Estimates for ideal, clean interfaces

At the ML-r2SCAN+rVV10 level, Ca (001) bonded to zinc blende-type SiC (110) (remark: this method failed its lab check) shows a W_sep of 2.18 J/m2.